Learned estimates of DFT results for real and hypothetical materials (not calculations):

We ran ML-r2SCAN meta-GGA on Mg4SnGe in R-3m, No. 166 and found that its mean phonon frequency is 179 cm-1.
When Ba2ScIrO5 in Cmc21 is calculated with ML-r2SCAN+rVV10, the bulk over shear modulus is 2.2.
When Ba4RaH10 in R-3m, No. 166 is calculated with ML-r2SCAN+SOC, the conduction spin splitting is 0 meV.
We ran ML-r2SCAN meta-GGA on ScSe in Fm-3m, No. 225 and found that its states at the Fermi level is 0.61 per eV per atom.